Output of a DFT surrogate (not simulated directly):

crystal  theory  electron barrier [eV]
Os(0001) on CaWO4(112) (scheelite structure)  ML-r2SCAN+rVV10 with HSE06 band edges  1.61
Cu(001) on top of YF3(010)  ML-r2SCAN+rVV10 with HSE06 band edges  3.67
Co(0001) on LiAlO2(100) (γ-LiAlO2 structure)  ML-r2SCAN+rVV10 with HSE06 band edges  2.54
Zr(0001) on top of LaOBr(001)  ML-r2SCAN+rVV10 with HSE06 band edges  1.02
Hf(0001) on top of SrHfO3(001)  ML-r2SCAN+rVV10 with HSE06 band edges  1.05
Ni(111) on top of CaCO3(10−14)  ML-r2SCAN+rVV10 with HSE06 band edges  3.71
Cr(110) on top of SnO2(100)  ML-r2SCAN+rVV10 with HSE06 band edges  -0.54
Cu(001) on top of LiF(110)  ML-r2SCAN+rVV10 with HSE06 band edges  5.94
Ir(001) on top of LaAlO3(10−14)  ML-r2SCAN+rVV10 with HSE06 band edges  2.16
Cu(111) on top of NaF(001)  ML-r2SCAN+rVV10 with HSE06 band edges  4.31
Os(0001) on top of Hf-terminated SrHfO3(101)  ML-r2SCAN+rVV10 with HSE06 band edges  2.89
Ga(010) on top of Bi2O3(−101)  ML-r2SCAN+rVV10 with HSE06 band edges  1.32
Ir(111) on Nb2O5(110) (B-type pentoxide structure)  ML-r2SCAN+rVV10 with HSE06 band edges  1.49
Cu3Au(111) on KBr(110) (rock salt structure)  ML-r2SCAN+rVV10 with HSE06 band edges  2.47
Pd(111) on top of α-silicon nitride-type Si3N4(10−10)  ML-r2SCAN+rVV10 with HSE06 band edges  4.43
CuPd(110) on top of HfSiO4(100)  ML-r2SCAN+rVV10 with HSE06 band edges  3.00
Fe(110) on top of Sn-terminated CaSnO3(010)  ML-r2SCAN+rVV10 with HSE06 band edges  1.05
Ga(010) on top of K-terminated KMgF3(001)  ML-r2SCAN+rVV10 with HSE06 band edges  5.61
Nb(110) on top of BeO(11−20)  ML-r2SCAN+rVV10 with HSE06 band edges  4.72
CuZn(110) on top of MgGa2O4(001)  ML-r2SCAN+rVV10 with HSE06 band edges  1.69
CuZn(110) on top of CaO(001)  ML-r2SCAN+rVV10 with HSE06 band edges  2.93
CuAu(101) on top of BaF2(111)  ML-r2SCAN+rVV10 with HSE06 band edges  3.85
Ag(001) on Sn-ended SrSnO3(010) (orthorhombic perovskite structure)  ML-r2SCAN+rVV10 with HSE06 band edges  0.96
TiAl(101) on top of AlN(10−10)  ML-r2SCAN+rVV10 with HSE06 band edges  2.65